A machine-learned model estimated all of the following values to approximate the stated functional; they are not calculations or measurements. Some random noise has been added.

According to estimated HSE06, the neutral-pair binding energy (positive when the pair is more stable than its separate neutral parts) for substitutional F on the O site and the P-on-O substitution on neighbouring sites in cuprite Cu2O equals 2.2 eV.
Property: minimum segregation energy (interface minus semiconductor interior, at the most favourable site); system: As occupying one Ge site at the plane of contact between Yb3Ge5 (AlB2 type with ordered vacancies) and Ge(111) (remark: an idealized interface); estimated r2SCAN value: about -0.8 eV.
Method: estimated r2SCAN; property: segregation energy (minimum dopant energy over interface sites minus its energy within the semiconductor); structure: a substitutional B atom in the interfacial region of Cd/Si(110) (remark: an idealized interface); value: -0.2 eV.
The estimated HSE06 data give the binding energy (drop in energy from two distant neutral defects to one neutral pair) for the nearest-neighbour pair of one S atom in place of a host Si atom and Pt at an interstitial site in SiGe, ordered as zinc blende (the real alloy is random) as 1.2 eV.
Here the relaxed separation energy per unit area for the In(101)/rhombohedral MoB2-type MoB2(10-14) junction incorporating 7.5 atoms of F per square nanometre (remark: not checked against measurements) is given by estimated r2SCAN as 1.1 J/m².
According to estimated HSE06, the association energy (energy released on pairing, with all species neutral) for a single Mn interstitial and substitutional Cd on the Ca site on neighbouring sites in CaF2 equals 1.3 eV.
Our estimated HSE06 estimate of the pairing energy (isolated neutral defects minus neutral pair, positive if bound) for the V_Ti defect and substitutional Sb on the Ti site on neighbouring sites in TiO2 (P42/mnm) is 2.8 eV.
Estimated HSE06 | an extra Hf atom between lattice sites trapped by a monovacancy with two Al substituted in its first shell in Si (Fd-3m) (remark: all defects neutral) | incremental interstitial binding energy | 2.3 eV
The estimated HSE06 result for the binding energy (neutral pair relative to its separate neutral parts, positive if bound) of In at a site normally held by Ge adjacent to a single N interstitial in germanium is 1.2 eV.
With the estimated r2SCAN functional, the work of separation for Au(111) in contact with B-type pentoxide-type Nb2O5(111) across an interface containing 13.9 atoms/nm² of Cl (remark: not checked against measurements) works out to 0.13 J/m².
Entry for the nearest-neighbour configuration of Ni at an interstitial site and Cr at an interstitial site in GaSb: estimated HSE06 association energy (energy released on pairing, with all species neutral) = 1.2 eV.
We report the estimated HSE06 pair binding strength (energy by which the neutral pair lies below its separate neutral constituents) for the nearest-neighbour pair of an extra Al atom between lattice sites and substitutional Sb on the O site in HfZrO4 (Pc) as 1.78 eV.
